None of the values below was calculated or measured; each is a machine-learned estimate of what the named method would yield. Some random noise has been added.

Result for Be on a host lattice site at the interface between La5Si3 (relaxed from COD 1531377) and Si(001) (remark: an idealized interface), estimated r2SCAN level, dopant segregation energy (best interface site relative to the semiconductor interior, negative if the interface is preferred): -1.7 eV.
System: the H interstitial at the buried interface of ScGe-covered Si(110) (remark: an idealized interface); functional: estimated r2SCAN; segregation energy (energy change on moving the dopant from inside the semiconductor to its most stable interface site): about -1.5 eV.
In estimated r2SCAN, the interface segregation energy (lowest-energy interface site minus semiconductor bulk site) associated with Zn on a host lattice site at the Na (bcc)/Ge(111) interface (remark: an idealized interface) is -0.54 eV.
With estimated r2SCAN, the interfacial dopant segregation energy for the Ni2Si/SiGe(110) interface with an interstitial Mo atom (remark: an idealized interface) is about -1.6 eV.
For Se substituting for Si and Fe substituting for Si in adjacent positions in the SiGe lattice, we find the estimated HSE06 pair binding energy (energy of the isolated neutral defects minus that of the neutral pair) to be about 1.7 eV.
At the estimated r2SCAN level, the interfacial segregation energy (energy at the preferred interface site, taking the semiconductor interior as zero) for As occupying one Si site sitting between the Gd3Si5 film and the Si(110) surface (remark: an idealized interface) is -1.1 eV.
Here the defect-pair binding energy (all species neutral, positive for attraction) for the first-neighbour pair formed by Au substituting for Si and substitutional Au in Si is given by estimated HSE06 as 0.9 eV.
Going by estimated HSE06, the trap binding energy (last interstitial only, all species neutral, positive if trapped) for interstitial Ta held at a vacant site bordered by four Zn in substitutional positions in germanium should be about 2.4 eV.
Estimated HSE06 total binding energy (neutral cluster relative to all its separate neutral parts, positive if bound) for a cluster of two Mg and two Ge substituted next to a vacancy in Si: about 4.6 eV.
